Estimates from a network trained on simulations for possibly hypothetical materials (not first-principles results):

| Compound | Symmetry | Theory | Remark | Result |
|---|---|---|---|---|
| Ba2CaTa2Fe4Rh2 | R3m | ML-r2SCAN | - | elastic tensor component C12 47 GPa |
| P42/mnm MoO2(100) on Imma MgB7(011) | - | ML-r²SCAN+rVV10 with HSE06 band edges | this method failed a lab check | p-type Schottky barrier 0.90 eV |
| W16FeNi31 | Fmm2 | ML-PBEsol | - | Fermi-level spin polarization magnitude 1.9 % |
| SrCoInGa | R3m | ML-r2SCAN | - | bare intraband plasma frequency ħω_p 3.26 eV |
| In2ZnPo4 | I-4 | ML-r²SCAN+rVV10 | - | formation energy E_f calculated with spin–orbit coupling (SOC) -0.22 eV/atom |
| Cs7Eu2P2PtW2O20 | P-1 | ML-r2SCAN | - | VB1–VB2 splitting in the spin channel of the VBM 0.018 eV |
| CrNiRb2S4 | Fddd | ML-r²SCAN+rVV10 shifted to the HSE06 gap | - | estimated absorption onset relative to the band gap 0.158 eV |
| 12R-Ru3ZrBa4O12 | - | ML-r2SCAN | - | Debye temperature from the mean phonon frequency 577 K |